ML estimates for materials that may not exist:

When the (10-17) surface of Ca2Lu2O5 in R-3m is calculated with ML-r²SCAN+rVV10, the surface energy is 1.12 J/m². When Pt(110)/monolayer TiS3 is calculated with ML-r²SCAN+rVV10, the unrelaxed work of separation is 2.06 J/m². When tetragonal MnCrGeO6 in P42nm (300 K) is calculated with ML-r²SCAN+U, the isotopically pure lattice thermal conductivity is 25.2 W/(m K). When NbN(100)/monolayer MoSi2N4 is calculated with ML-r²SCAN+rVV10 with HSE06 band edges (remark: this method failed a lab check), the electron barrier is -0.15 eV. When largely disordered Al3Cu on amorphous ZrO2 with 7 O/nm² between them is calculated with ML-DFT-r2SCAN (remark: a learned potential made the glass), the unrelaxed work of separation is 3.52 J/m². When monoclinic LiGaCl4 in P21/c is calculated with ML-DFT-r2SCAN, the shear modulus is 5.8 GPa. When HfSiS/monolayer ZrNCl is calculated with ML-r²SCAN+rVV10, the unrelaxed work of separation is 0.24 J/m². When a (31-2) slab of monoclinic LiInMo2O8 in C2/c (from the bulk band edges) is calculated with ML-DFT-HSE06, the ionization energy is 9.00 eV. When Li2Se2O5 in P1 is calculated with ML-DFT-r2SCAN, the electron effective mass is 2.34 electron masses. We ran ML-r²SCAN+rVV10 on Zn(10-10)/monolayer phosphorene and found that its unrelaxed work of separation is 0.51 J/m². When the NaNbO3–NaTa0.5Sb0.5O3 heterointerface, (001) orientation, at the in-plane lattice constant of BaTiO3 is calculated with an ML model of a dielectric-dependent hybrid+SOC (remark: this method failed a lab check), the hole barrier from the first layer into the second is 0.54 eV. When orthorhombic PbSrOF4 in Pca21 is calculated with ML-DFT-HSE06, the electronic permittivity is 2.68. When a (101) slab of orthorhombic Fe7Sb14PAu3Se32 in Pnma (from the bulk band edges) is calculated with ML-DFT-r2SCAN, the ionization energy is 5.10 eV. When Tc in Cu at 550 K is calculated with ML-DFT-r2SCAN, the free energy of segregation to grain boundaries is -0.30 eV. We ran ML-DFT-r2SCAN on the CoGa3/ZnS(001) interface and found that its interface energy is 0.80 J/m². We ran ML-DD-RSH-CAM on Sn at the In position in rhombohedral ScInN2 in R-3m (remark: further charges may be stable) and found that its transition level above valence band (0/-1) is 2.53 eV. When Zr on Nd's site in NdMoO4Br in P-1 is calculated with ML-r²SCAN with HSE06 band edges (remark: further charges may be stable; 4f levels left out), the transition level above valence band (+1/0) is 2.06 eV. We ran ML-DFT-r2SCAN on the (001) surface of MnPaNSe2 in P4/nmm and found that its surface energy is 0.21 J/m². We ran ML-r²SCAN+rVV10 with HSE06 band edges on IrO2(110)/monolayer HfSe2 (remark: this method failed a lab check) and found that its electron barrier is 0.87 eV. When a (111) slab of cubic Al2Ge2O7 in Fd-3m (from the bulk band edges) is calculated with ML-DFT-HSE06, the ionization energy is 8.65 eV. When Pt2Ag3 in I4/mmm is calculated with ML-DFT-r2SCAN, the formation energy is -0.03 eV per atom. We ran ML-r²SCAN+rVV10 on Ru(0001) on top of NaF(001) (remark: this method failed a lab check) and found that its work of separation is 0.44 J/m². When copper containing dissolved scandium at 750 kelvin is calculated with ML-DFT-r2SCAN, the free energy of segregation to grain boundaries is -0.79 eV. We ran ML-r²SCAN+rVV10 with HSE06 band edges on YSi2(001) [I41/amd]/TiO2(100) [P42/mnm] (remark: this method failed a lab check) and found that its electron barrier is 0.48 eV. We ran ML-DFT-r2SCAN on tetragonal GaCaRu2Si2 in P4mm and found that its shear modulus is 64 GPa. When Te on the Lu site in rhombohedral Lu6TeO12 in R-3 (under the most favorable growth conditions for the defect) is calculated with ML-r²SCAN with HSE06 band edges (remark: further charges may be stable), the formation energy with Fermi level in mid gap is 0.45 eV. When Sr9Ac4Tc6Pb4O35 in I4/mmm is calculated with ML-DFT-HSE06, the estimated band gap is 2.27 eV. We ran ML-DFT-r2SCAN on orthorhombic Hf3NiIr2ZnAl2 in Amm2 and found that its formation energy is -0.81 eV per atom. We ran ML-r²SCAN+rVV10 with HSE06 band edges on Ir(111)/monolayer HfSe2 (remark: this method failed a lab check) and found that its electron barrier is 0.43 eV. We ran ML-DFT-r2SCAN on hexagonal Mg6TlPd16Au4 in P6/mmm and found that its estimated band gap is 0.00 eV. When a film of Pb on a-HfSiO4 is calculated with ML-DFT-r2SCAN (remark: a learned potential made the glass; this method failed a lab check), the effective work function is 4.23 eV. When hexagonal LaI2F in P63/mmc is calculated with ML-r²SCAN+rVV10, the electron effective mass is 2.07 electron masses.